Estimates for ideal, clean interfaces

the SrPd2(111)/VRh3(110) interface was studied in ML-estimated r2SCAN+rVV10, where its ideal work of separation equals 3.14 J/m^2.

Within ML-estimated r2SCAN+rVV10, the PdF4(110)/WSe2(0001) interface is found to have an ideal work of separation of 0.54 J/m^2.

Within ML-estimated r2SCAN+rVV10, Pd(111) on ZrN(001) (remark: this method has passed no lab check, and failed one on pairs that react) is found to have an ideal work of separation of 3.63 J/m^2.

the PrH2(110)/Ag2ZnSnS4(001) interface was studied in ML-estimated r2SCAN+rVV10 (remark: this method failed a lab check: work of separation), where its ideal work of separation equals 1.47 J/m^2.

Within ML-estimated r2SCAN+rVV10, the GdSb(100)/MgAu(100) interface is found to have an ideal work of separation of 1.57 J/m^2.

Within ML-estimated r2SCAN+rVV10, the Ta3B2(111)/SrAgP(10-12) interface (remark: this method failed a lab check: work of separation) is found to have an ideal work of separation of 2.34 J/m^2.

Within ML-estimated r2SCAN+rVV10, the Ti3AlC2(0001)/SrTl(111) interface is found to have an ideal work of separation of 2.24 J/m^2.

the Pd3S(001)/TaNi2(112) interface was studied in ML-estimated r2SCAN+rVV10, where its ideal work of separation equals 4.45 J/m^2.

the SrRuO3(010)/cubic ZnS(110) interface was studied in ML-estimated r2SCAN+rVV10 (remark: this method failed a lab check: work of separation), where its ideal work of separation equals 0.62 J/m^2.

the SrPd5(11-21)/Na(110) interface was studied in ML-estimated r2SCAN+rVV10, where its ideal work of separation equals 1.56 J/m^2.

Within ML-estimated r2SCAN+rVV10, the Ti2AlN(0001)/Ge2As2Te5(0001) interface (remark: this method failed a lab check: work of separation) is found to have an ideal work of separation of 2.38 J/m^2.

the HfH2(112)/K3P(0001) interface was studied in ML-estimated r2SCAN+rVV10 (remark: this method failed a lab check: work of separation), where its ideal work of separation equals 0.99 J/m^2.

Within ML-estimated r2SCAN+rVV10, the Mo3Te4(10-11)/Mo(100) interface is found to have an ideal work of separation of 2.76 J/m^2.

Ir(111) on SnO2-terminated BaSnO3(001) was studied in ML-estimated r2SCAN+rVV10 (remark: this method failed a lab check: a work of adhesion's change between two substrates), where its ideal work of separation equals 2.11 J/m^2.

the NbRu(101)/Hf2Ge(101) interface was studied in ML-estimated r2SCAN+rVV10, where its ideal work of separation equals 3.96 J/m^2.

the Ir(111)/tetragonal BaTiO3(100) interface was studied in ML-estimated r2SCAN+rVV10 (remark: this method failed a lab check: work of separation), where its ideal work of separation equals 1.64 J/m^2.

Within ML-estimated r2SCAN+rVV10, the TaSi2(10-10)/CaZnF4(112) interface (remark: this method failed a lab check: work of separation) is found to have an ideal work of separation of 1.5 J/m^2.

Within ML-estimated r2SCAN+rVV10, the SrNb4O6(001)/VB(010) interface is found to have an ideal work of separation of 4.3 J/m^2.

Pb(111) on TaN-terminated Ta2N(11−21) was studied in ML-estimated r2SCAN+rVV10 (remark: this method has passed no lab check, and failed one on pairs that react), where its ideal work of separation equals 1.96 J/m^2.

Within ML-estimated r2SCAN+rVV10, the Mo3Al2C(100)/LiTl(100) interface is found to have an ideal work of separation of 2.29 J/m^2.

P6/mmm BaAg5(10-10) on P63/mmc K3As(10-11) was studied in ML-estimated r2SCAN+rVV10 (remark: this method failed a lab check: work of separation), where its ideal work of separation equals 0.65 J/m^2.

Within ML-estimated r2SCAN+rVV10, Pm-3m HfRu(100) on Im-3m Nb(110) is found to have an ideal work of separation of 5.1 J/m^2.

the TiAlN2(001) [rock salt (100)]/Ga2AsP(001) [zincblende (100)] interface was studied in ML-estimated r2SCAN+rVV10 (remark: this method failed a lab check: work of separation), where its ideal work of separation equals 1.34 J/m^2.

the GaP(100)/AlGaAs2(001) [zincblende (100)] interface was studied in ML-estimated r2SCAN+rVV10, where its ideal work of separation equals 1.97 J/m^2.